- PbWO4 (space group I41/a): ML-r²SCAN shifted to the HSE06 gap static electronic birefringence 0.047
- C₄GaIr₂O₁₀ (space group No. 36): ML-r²SCAN shifted to the HSE06 gap static electronic birefringence 0.27
- LiGaF4 (space group Cmcm): ML-r²SCAN shifted to the HSE06 gap static electronic birefringence 0.0170
- Al₃SbAs₂P₂ (space group No. 47): ML-r²SCAN+rVV10 shifted to the HSE06 gap static electronic birefringence 0.144
- Rb₃AlF₆ (space group No. 146): ML-r²SCAN shifted to the HSE06 gap static electronic birefringence 0.0016
- HgPbPF (space group No. 129): ML-r²SCAN shifted to the HSE06 gap static electronic birefringence 0.50
- Ag2AuNpCl8 (space group P-1): ML-r²SCAN+rVV10 shifted to the HSE06 gap static electronic birefringence 0.42
- AgLa3Se5 (space group C2/m): ML-r²SCAN+rVV10 shifted to the HSE06 gap static electronic birefringence 0.060
- C₁₄H₂₄Cl₂Nb₄O₁₀ (space group No. 2): ML-r²SCAN+rVV10 shifted to the HSE06 gap static electronic birefringence 0.154
- Cs₂Ca₄SiAs₂ (space group No. 2): ML-r²SCAN shifted to the HSE06 gap static electronic birefringence 0.113
- La₂GaYO₆ (space group No. 12): ML-r²SCAN shifted to the HSE06 gap static electronic birefringence 0.051
- Zn2In2Ge2Au2O11 (space group I212121): ML-r²SCAN shifted to the HSE06 gap static electronic birefringence 0.178
- K₃NaCe₂O₆ (space group No. 12): ML-r²SCAN shifted to the HSE06 gap static electronic birefringence 0.124
- NaBe₂MoF₈ (space group No. 148): ML-r²SCAN+U shifted to the HSE06 gap static electronic birefringence 0.0056
- KLiCaH₄ (space group No. 63): ML-r²SCAN shifted to the HSE06 gap static electronic birefringence 0.0153
- C₁₄H₁₄MnPd₁₀ (space group No. 14): ML-r²SCAN+rVV10 shifted to the HSE06 gap static electronic birefringence 0.228